| crystal | space group | theory | unscreened Drude plasma frequency ħω_p [eV] |
|---|---|---|---|
| Mg2Zr3Fe10Si5Sn5 | I4mm | ML-r2SCAN | 2.07 |
| orthorhombic Ir2LaP | Cmcm, No. 63 | ML-r2SCAN | 3.17 |